Properties predicted by machine learning for materials that may not exist (not simulated directly)

ML-r2SCAN+rVV10 run on amorphous Ta45Zr25Si22Y8 oxide (remark: a learned potential made the glass) finished: density (d) = 5.89 g/cm³